hexagonal Sc4MgC2Sb (P-6m2, hexagonal), (11-22) surface plane
functional: ML-r²SCAN
E_vac − EF: 3.29 eV

orthorhombic YTiPd (Pnma, orthorhombic), (001) surface plane
functional: ML-r²SCAN
E_vac − EF: 3.02 eV